Surrogate-model predictions

| crystal | functional | work of separation [J/m^2] |
|---|---|---|
| trigonal La2O2S(0001) with a t-HfO2(101) overlayer | ML-r2SCAN+rVV10 | 1.21 |
| trigonal SrMg2Bi2(0001) with a tetragonal SnF4(001) overlayer | ML-r2SCAN+rVV10 | 0.88 |